Estimates for ideal, clean interfaces

| Crystal | Method | Remark | Interfacial work of separation [J m-2] |
|---|---|---|---|
| Pnma ZrPtGe(101)/Fm-3m Ni(110) | ML-predicted r2SCAN+rVV10 | - | 3.72 |
| Fm-3m Ar(110) on Fm-3m K2Se(111) | ML-predicted r2SCAN+rVV10 | - | 0.07 |
| ThO2(110)–Pt(111) interface | ML-predicted r2SCAN+rVV10 | this method failed a lab check: a work of adhesion's change between two substrates | 1.33 |
| Fm-3m Pt(100)/I4/mmm Pt2Si(101) | ML-predicted r2SCAN+rVV10 | - | 3.43 |